# A fitted model's guesses for known or invented materials

Within ML-HSE06+D3, MnP2Br2 in R-3m is found to have a mean atomic volume of 22.6 Å³/atom.

the silver indium oxide AgInO2 in R-3m (at 300 K) was studied in ML-r2SCAN+U, where its κ_L along c equals 26.5 W/(m·K).

Cs2CaCe2SiTe8 in P1 was studied in ML-DFT-HSE06, where its predicted fundamental gap including spin–orbit effects equals 1.08 eV.

Within ML-DFT-r2SCAN, KAg(CO2)2 in Fdd2 is found to have a F_vib(600 K) of -44 meV per atom.

the La-Y-Sn compound La14YSn in P4/mmm was studied in ML-DFT-r2SCAN, where its total density of states (TDOS) at E_F equals 1.20 per eV per atom.

DyNiSi in I4mm was studied in ML-DFT-r2SCAN, where its specific heat at constant volume at 298 K equals 0.274 J/g·K.

Within ML-r2SCAN+rVV10, K5H3Br2 in C2/m is found to have an energy offset of the second conduction band from the first of 0.60 eV.

Within ML-DFT-r2SCAN, Mg3Fe18Ag2Pt16Rh3 in P2 is found to have a K/G of 2.78.